## HoBi2O4F (P4/mmm), at 300 K
ML-r2SCAN results
lattice thermal conductivity along [001]: 1.88 W/(m K)

## monoclinic MgSb$_2$O$_4$ (C2/m), at T = 300 K
ML-r2SCAN+rVV10 results
lattice thermal conductivity along [001]: 4.6 W/(m K)

## TlSbS3 (R-3), at 300 K
ML-r2SCAN+rVV10 results
lattice thermal conductivity along [001]: 0.40 W/(m K)

## NiMoO4 (Pnma), at 300 K
ML-r2SCAN+U results
lattice thermal conductivity along [001]: 4.8 W/(m K)

## triclinic NaMgTlSi$_2$F$_{12}$ (P-1), at T = 300 K
ML-r2SCAN results
lattice thermal conductivity along [001]: 0.77 W/(m K)

## triclinic C$_{10}$H$_{17}$NO$_3$S (P-1), at T = 300 K
ML-r2SCAN results
lattice thermal conductivity along [001]: 1.58 W/(m K)

## rhombohedral ordered Rb$_{0.5}$Li$_{0.5}$F (R-3m), at T = 300 K
ML-r2SCAN results
lattice thermal conductivity along [001]: 1.92 W/(m K)

## orthorhombic Ga$_2$SiO$_5$ (Pnnm), at T = 300 K
ML-r2SCAN results
lattice thermal conductivity along [001]: 5.2 W/(m K)

## orthorhombic La$_2$Ni$_9$Pt$_7$O$_{26}$ (Ima2), at T = 300 K
ML-r2SCAN+U results
lattice thermal conductivity along [001]: 7.1 W/(m K)

## orthorhombic CeOI (Pbca), at T = 300 K
ML-r2SCAN+rVV10 results
lattice thermal conductivity along [001]: 1.04 W/(m K)

## Sr3Ti2B6O16 (P-1), at 300 K
ML-r2SCAN results
lattice thermal conductivity along [001]: 2.40 W/(m K)

## SbHf2(PO4)3 (R-3c), at 300 K
ML-r2SCAN results
lattice thermal conductivity along [001]: 1.38 W/(m K)

## monoclinic GdAgP$_4$O$_{12}$ (P2$_1$/c), at T = 300 K
ML-r2SCAN results
lattice thermal conductivity along [001]: 1.15 W/(m K)

## Sr2Ag(AsO4)2 (C2/m), at 300 K
ML-r2SCAN results
lattice thermal conductivity along [001]: 1.50 W/(m K)

## AgInSe2 (P42/m), at 300 K
ML-r2SCAN+rVV10 results
lattice thermal conductivity along [001]: 1.34 W/(m K)

## rhombohedral AlHf$_2$(PO$_4$)$_3$ (R-3c), at T = 300 K
ML-r2SCAN results
lattice thermal conductivity along [001]: 2.17 W/(m K)

## tetragonal CsPrO$_2$ (I4$_1$/amd), at T = 300 K
ML-r2SCAN results
lattice thermal conductivity along [001]: 2.27 W/(m K)

## triclinic MnGa$_2$Te$_3$S (P1), at T = 300 K
ML-r2SCAN+rVV10 results
lattice thermal conductivity along [001]: 5.3 W/(m K)

## monoclinic NaScAl$_3$Ga$_3$O$_{10}$ (P2$_1$), at T = 300 K
ML-r2SCAN results
lattice thermal conductivity along [001]: 4.3 W/(m K)

## tetragonal Sr$_{16}$AcHo$_7$In$_8$S$_{40}$ (I4$_1$/amd), at T = 300 K
ML-r2SCAN results
lattice thermal conductivity along [001]: 1.57 W/(m K)

## orthorhombic AgSe$_3$Br (Pmna), at T = 300 K
ML-r2SCAN+rVV10 results
lattice thermal conductivity along [001]: 0.56 W/(m K)

## HfCd2Te2Se5 (P1), at 300 K
ML-r2SCAN+rVV10 results
lattice thermal conductivity along [001]: 0.79 W/(m K)

## rhombohedral GeC (R3m), at T = 300 K
ML-r2SCAN results
lattice thermal conductivity along [001]: 160 W/(m K)

## orthorhombic La$_3$TiAuO$_8$ (Cmm2), at T = 300 K
ML-r2SCAN results
lattice thermal conductivity along [001]: 2.91 W/(m K)

## monoclinic Rb$_4$AlB$_3$S$_8$ (C2/c), at T = 300 K
ML-r2SCAN+rVV10 results
lattice thermal conductivity along [001]: 0.53 W/(m K)

## rhombohedral NaPt$_2$S$_3$ (R-3m), at T = 300 K
ML-r2SCAN results
lattice thermal conductivity along [001]: 0.88 W/(m K)

## trigonal Ba$_2$Be$_2$Ga$_2$Cr$_7$Sn$_2$S$_{22}$ (P-3m1), at T = 300 K
ML-r2SCAN+U results
lattice thermal conductivity along [001]: 2.17 W/(m K)

## monoclinic ZnRh$_2$(MnO$_4$)$_2$ (P2$_1$/c), at T = 300 K
ML-r2SCAN+U results
lattice thermal conductivity along [001]: 10.3 W/(m K)

## tetragonal La$_2$Ni$_2$O$_3$Se$_2$ (I4/mmm), at T = 300 K
ML-r2SCAN results
lattice thermal conductivity along [001]: 1.33 W/(m K)

## Pt2Mg2SeSO12 (#149), T = 300 K
ML-r2SCAN results
lattice thermal conductivity along [001]: 9.0 W/(m K)

## orthorhombic Mg$_6$Ge$_2$Si (Immm), at T = 300 K
ML-r2SCAN results
lattice thermal conductivity along [001]: 6.6 W/(m K)

## monoclinic Na$_3$Sc$_2$InS$_6$ (C2/m), at T = 300 K
ML-r2SCAN results
lattice thermal conductivity along [001]: 1.84 W/(m K)